These calculated values have been blurred a little, so none is exact

HfZrO4 (Pc), one C atom in place of a host O atom adjacent to the La_Zr substitutional defect, an ordered alloy / approximate HSE06 / 0/-1 level relative to the VBM 3.14 eV